| Formula | Symmetry | Theory | Result |
|---|---|---|---|
| Y3Sb | P4_2/n | ML-DFT-r2SCAN | formation energy -0.72 eV per atom |
| MnMoTeO6 | P2_12_12 | ML-DFT-r2SCAN | electronic permittivity 4.71 |